Machine-learning estimates for possibly hypothetical materials (not calculations).

Formula, Space group, Theory, Predicted bandgap energy [eV]
BeNi2Se3, P-3m1, ML-DFT-r2SCAN, 0.0